Calculated results with some random noise added

Q: What does approximate hybrid DFT (HSE06) give for the Li_{Al}–Mg_{Al} complex in AlN?
A: The trap level Et − Ev (−/0) is 0.67 eV.

Task: estimate the approximate hybrid DFT (HSE06) result for C on O's site next to N on O's site in HfO2 [Pca21].
Answer: trap level Et − Ev (0/+) 3.53 eV